Li3Lu(BO3)2 in P2_1/c by ML-GW (G₀W₀@r²SCAN) -> predicted bandgap energy 8.06 eV
glassy SiAsTeSe (atomic ratio Si:As:Te:Se = 20:4:53:23) by ML-DFT (r2SCAN) (remark: a learned potential made the glass) -> dielectric constant κ (static) 13.2
PtIn2(110)/Tm2O3(110) by ML-r²SCAN+rVV10 with HSE06 band edges (remark: this method failed a lab check; 4f levels left out) -> n-type barrier height 2.38 eV
Mn2V6Zn4Pd3Pt9 in P63/mmc by ML-DFT (r2SCAN) -> compression modulus 185 GPa